Estimated by a model fitted to DFT

Within surrogate HSE06, a pair made of Sr replacing Ti and a Ti self-interstitial in anatase TiO₂ is found to have an association energy for (Sr_Ti–Tiᵢ)²⁺ from Sr_Ti²⁻ + Tiᵢ⁴⁺ (> 0 is attractive) of 1.06 eV.
Within ML-estimated HSE06, a pair made of Li replacing Ga and the Cu interstitial in wurtzite GaN (space group P6₃mc) is found to have an association energy for (Li_Ga–Cuᵢ)⁻ from Li_Ga²⁻ + Cuᵢ⁺ (> 0 is attractive) of 2.32 eV.
Within ML-HSE06, a pair made of Mn replacing Si and the Fe interstitial in sinoite (Si₂N₂O) is found to have an association energy for Fermi level at the valence band maximum (> 0 is attractive) of -0.57 eV.
La on Si's site next to Ta on Zr's site in ZrSiO4 (space group I41/amd) was studied in ML-predicted HSE06, where its association energy for neutral pair from neutral constituents (> 0 is attractive) equals 4.46 eV.
Sr on In's site next to Sr on In's site in zinc-blende InP (space group F-43m) was studied in ML-HSE06, where its association energy for (Sr_In–Sr_In)⁰ from Sr_In⁻ + Sr_In⁺ (> 0 is attractive) equals 0.47 eV.
Within surrogate HSE06, a pair made of Ag replacing Si and a Si-on-Hf antisite defect in hafnon (HfSiO₄) is found to have an association energy for neutral pair from neutral constituents (> 0 is attractive) of 1.51 eV.
A pair made of Ga replacing Hf and Se replacing O in monoclinic ZrHfO₄ (space group Pc) (an ordered alloy) was studied in ML-predicted HSE06, where its association energy for (Ga_Hf–Se_O)³⁻ from Ga_Hf³⁻ + Se_O⁰ (> 0 is attractive) equals 0.97 eV.
Within ML-estimated HSE06, a pair made of F replacing O and Sn replacing Al in α-Al₂O₃ is found to have an association energy for Fermi level at the valence band maximum (> 0 is attractive) of -0.59 eV.
Within ML-HSE06, a pair made of Ge replacing Zn and Sn replacing Ga in monoclinic ZnGaInO₄ (space group P2/m) (an ordered alloy) is found to have an association energy for neutral pair from neutral constituents (> 0 is attractive) of -0.65 eV.
Re on Ga's site next to interstitial H in zinc-blende GaAs (space group F-43m) was studied in ML-predicted HSE06, where its association energy for Fermi level at the conduction band minimum (> 0 is attractive) equals 0.61 eV.
A pair made of Al on a lattice site and Be on a lattice site in c-Si was studied in surrogate HSE06, where its association energy for (Al_Si–Be_Si)³⁻ from Al_Si⁻ + Be_Si²⁻ (> 0 is attractive) equals -1.14 eV.
Within ML-estimated HSE06, a pair made of Hf replacing Ga and O replacing Sb in zincblende GaSb (space group F-43m) is found to have an association energy for neutral pair from neutral constituents (> 0 is attractive) of 1.37 eV.
Within estimated HSE06, a pair made of Lu replacing Hf and Sc replacing Hf in polar orthorhombic HfO₂ (space group Pca2₁) is found to have an association energy for Fermi level at the host's own trapped hole's level (> 0 is attractive) of 0.82 eV.
A pair made of N replacing O and Sn replacing Ga in monoclinic Ga₂O₃ was studied in ML-estimated HSE06, where its association energy for Fermi level at the host's own trapped hole's level (> 0 is attractive) equals -2.04 eV.
Within surrogate HSE06, a pair made of Si replacing Y and the K interstitial in bixbyite Y₂O₃ is found to have an association energy for Fermi level in the middle of the gap (> 0 is attractive) of 0.41 eV.
Within surrogate HSE06, a pair made of C replacing Ti and a vacant O site in antiferrodistortive TiSrO₃ is found to have an association energy for Fermi level in the middle of the gap (> 0 is attractive) of 0.7 eV.